Estimates, from a fitted model

ML-estimated band-gap energy [eV]
KDySe2: 3.09
KCaB5O9: 4.85
Ga0.85Mg0.15N: 3.48
LiZnAs3O9: 4.73
Rb5GaSe4: 2.69
SLi3ClO4: 7.76
Bi8.1In0.9S6O7.5: 1.52
P2S3: 3.11
tetragonal GeMoO4 (No. 88): 1.63
Li3Ca3AlH12: 4.13
Cs3Ta9Si4O32: 4.18
Ho2Cr2Cu2Se3O14: 2.45
tetragonal AgHg2InS4 (No. 121): 0.99
InAs0.16Sb0.84: 0.13
TeMo3S7Br6: 1.56
SnS0.25Te0.75: 0.38